Estimates, from a fitted model

Columns: ML-estimated elastic constant C33 [GPa]; ML-estimated volume per atom [Å³]
ZrSn3 is 160 23.1
Mg0.0599Sc0.0032Zr0.063Al0.874N is 330 10.83
TiCO4 is 69 11.27
Zr3Ru4In4 is 230 18.22